Surrogate-model predictions

Q: What does surrogate HSE06 give for substitutional As on the N site adjacent to a single Ta atom replacing Al in wurtzite AlN?
A: The binding energy (positive if they attract) (Fermi level at the conduction band's bottom) is 0.97 eV.

Q: What does ML-predicted HSE06 give for an interstitial Mn atom adjacent to the H_i defect in germanium?
A: The binding energy of the complex formed via H_i(-1) + Mn_i(+1) → H_i–Mn_i(0) is 1.63 eV.